Values estimated by a neural network for materials that may not exist (not calculations):

ML-r²SCAN+rVV10 predicts that I-43d Y2C3(110) on Pm-3m BaSnO3(100) (remark: this method failed a lab check) has a work of separation W_sep of 3.20 J/m².
ML-r²SCAN+rVV10 predicts that fcc Cu (100)/α-Po (110), fit 3 (remark: this method failed a lab check) has a work of separation W_sep of 1.70 J/m².
ML-r²SCAN+rVV10 gives orthorhombic PtGe (001)/tetragonal InGaAs₂ (112) [zincblende (110)] (remark: this method failed a lab check) a work of separation W_sep of 1.17 J/m².
ML-r²SCAN+rVV10 gives bcc Na (110)/hexagonal V₂AlC (0001) (remark: this method failed a lab check) a work of separation W_sep of 1.48 J/m².